# Neural-network predictions (not calculations)

ML-DFT-r2SCAN run on monoclinic Mn₂Zn(BS₃)₂ (C2/m) finished: hole effective mass mh* = 1.19 m_e
ML-DFT-r2SCAN run on triclinic KCsMgSi₄O₁₀ (P1̄) finished: hole effective mass mh* = 14.5 m_e
ML-r2SCAN+rVV10 run on triclinic Ga₆H₆KLiO₇ (P1̄) finished: hole effective mass mh* = 6.6 m_e
ML-HSE06 with spin-orbit coupling where it matters, averaged at 300 K, over all directions run on orthorhombic ZnSm₂O₄ (Cmce) finished: ⟨mh*⟩ (HSE06) = 1.04 m_e
ML-DFT-r2SCAN run on PbTi4N6 (Pnma) finished: hole effective mass mh* = 1.11 m_e
ML-DFT-r2SCAN run on cubic ZnGeF₆ (zinc hexafluorogermanate) (Fm3̄m) finished: hole effective mass mh* = 1.86 m_e
ML-DFT-r2SCAN run on Si2SnTe6O18 (P-1) finished: hole effective mass mh* = 4.6 m_e
ML-r2SCAN+rVV10 run on Fr2TcBr4Cl2 (I4/mmm) finished: hole effective mass mh* = 2.75 m_e